Mo₃Cu on an a-HfSiO₄ substrate
functional: ML-r2SCAN
remark: a learned potential made the glass; this method failed a lab check
Φm,eff: 4.15 eV

Ti₃Tc on an a-Al₂O₃ substrate, interfacial oxygen 7 nm⁻²
functional: ML-r2SCAN
remark: a learned potential made the glass; this method failed a lab check
Φm,eff: 3.73 eV

AgPt on amorphous HfO2
functional: ML-r2SCAN
remark: a learned potential made the glass; this method failed a lab check
Φm,eff: 4.41 eV

Sn on an a-ZrO₂ substrate, interfacial oxygen 2 nm⁻²
functional: ML-r2SCAN
remark: a learned potential made the glass; this method failed a lab check
Φm,eff: 4.41 eV

largely disordered Ni₃In on an a-HfO₂ substrate, interfacial oxygen 2 nm⁻²
functional: ML-r2SCAN
remark: a learned potential made the glass; this method failed a lab check
Φm,eff: 4.68 eV

Ta₃Pt on an a-ZrO₂ substrate
functional: ML-r2SCAN
remark: a learned potential made the glass; this method failed a lab check
Φm,eff: 3.97 eV

crystalline MoCdC₂ on an a-ZrO₂ substrate
functional: ML-r2SCAN
remark: a learned potential made the glass; this method failed a lab check
Φm,eff: 3.97 eV

crystalline Nb₃YC₄ on an a-HfSiO₄ substrate, interfacial oxygen 4.5 nm⁻²
functional: ML-r2SCAN
remark: a learned potential made the glass; this method failed a lab check
Φm,eff: 3.96 eV

Pb₃Al on an a-HfO₂ substrate
functional: ML-r2SCAN
remark: a learned potential made the glass; this method failed a lab check
Φm,eff: 3.79 eV

Ir3Mo on amorphous ZrO2 with 2 O/nm² between them
functional: ML-r2SCAN
remark: a learned potential made the glass; this method failed a lab check
Φm,eff: 4.77 eV

crystalline Tl on an a-HfO₂ substrate
functional: ML-r2SCAN
remark: a learned potential made the glass; this method failed a lab check
Φm,eff: 3.92 eV

Sn₃Pt on an a-HfSiO₄ substrate, interfacial oxygen 4.5 nm⁻²
functional: ML-r2SCAN
remark: a learned potential made the glass; this method failed a lab check
Φm,eff: 5.02 eV

Au3Hf on amorphous Al2O3 with 4.5 O/nm² between them
functional: ML-r2SCAN
remark: a learned potential made the glass; this method failed a lab check
Φm,eff: 4.95 eV

crystalline TcW on an a-HfO₂ substrate, interfacial oxygen 4.5 nm⁻²
functional: ML-r2SCAN
remark: a learned potential made the glass; this method failed a lab check
Φm,eff: 4.51 eV

crystalline ReZr on amorphous Al2O3
functional: ML-r2SCAN
remark: a learned potential made the glass; this method failed a lab check
Φm,eff: 3.65 eV

crystalline Zr3Ir on amorphous ZrO2 with 2 O/nm² between them
functional: ML-r2SCAN
remark: a learned potential made the glass; this method failed a lab check
Φm,eff: 3.56 eV

crystalline Ta₃TiN₄ on an a-HfO₂ substrate
functional: ML-r2SCAN
remark: a learned potential made the glass; this method failed a lab check
Φm,eff: 4.69 eV

BaTa on amorphous HfO2
functional: ML-r2SCAN
remark: a learned potential made the glass; this method failed a lab check
Φm,eff: 3.26 eV

CoTi on an a-HfSiO₄ substrate
functional: ML-r2SCAN
remark: a learned potential made the glass; this method failed a lab check
Φm,eff: 3.98 eV

CoRh on an a-HfSiO₄ substrate
functional: ML-r2SCAN
remark: a learned potential made the glass; this method failed a lab check
Φm,eff: 4.86 eV

Al₃Ni on an a-ZrO₂ substrate
functional: ML-r2SCAN
remark: a learned potential made the glass; this method failed a lab check
Φm,eff: 3.62 eV

largely disordered Os₃Ca on an a-ZrO₂ substrate, interfacial oxygen 4.5 nm⁻²
functional: ML-r2SCAN
remark: a learned potential made the glass; this method failed a lab check
Φm,eff: 3.92 eV

Mn₃Al on an a-HfSiO₄ substrate
functional: ML-r2SCAN
remark: a learned potential made the glass; this method failed a lab check
Φm,eff: 4.11 eV

crystalline BiHf on amorphous ZrO2 with 7 O/nm² between them
functional: ML-r2SCAN
remark: a learned potential made the glass; this method failed a lab check
Φm,eff: 3.74 eV

Ir3Ag on amorphous HfO2 with 2 O/nm² between them
functional: ML-r2SCAN
remark: a learned potential made the glass; this method failed a lab check
Φm,eff: 4.93 eV

CaZr on amorphous HfSiO4 with 7 O/nm² between them
functional: ML-r2SCAN
remark: a learned potential made the glass; this method failed a lab check
Φm,eff: 3.66 eV

TiY on an a-ZrO₂ substrate
functional: ML-r2SCAN
remark: a learned potential made the glass; this method failed a lab check
Φm,eff: 3.58 eV

BiTa on amorphous ZrO2 with 4.5 O/nm² between them
functional: ML-r2SCAN
remark: a learned potential made the glass; this method failed a lab check
Φm,eff: 4.18 eV

AlMg on an a-ZrO₂ substrate, interfacial oxygen 4.5 nm⁻²
functional: ML-r2SCAN
remark: a learned potential made the glass; this method failed a lab check
Φm,eff: 3.46 eV

MgSi on an a-Al₂O₃ substrate, interfacial oxygen 2 nm⁻²
functional: ML-r2SCAN
remark: a learned potential made the glass; this method failed a lab check
Φm,eff: 3.47 eV

Au3Mo on amorphous Al2O3
functional: ML-r2SCAN
remark: a learned potential made the glass; this method failed a lab check
Φm,eff: 4.75 eV

crystalline Mo₃Zn on an a-HfO₂ substrate
functional: ML-r2SCAN
remark: a learned potential made the glass; this method failed a lab check
Φm,eff: 4.02 eV